Neural-network predictions for possibly hypothetical materials (not simulated directly)

Within ML-DFT-r2SCAN, Sc4C2Sb (R3) is found to have a plasma frequency of 1.9 eV.
Within ML-DFT-r2SCAN, Co₂PdSn (Pmm2, No. 25) is found to have a plasma frequency of 5.0 eV.
Within ML-DFT-r2SCAN, CaHf₄Ir₅ (P4/mmm, No. 123) is found to have a plasma frequency of 4.5 eV.
ScCu₂AgZn₂ (P3̄m1, No. 164) was studied in ML-DFT-r2SCAN, where its plasma frequency equals 5.8 eV.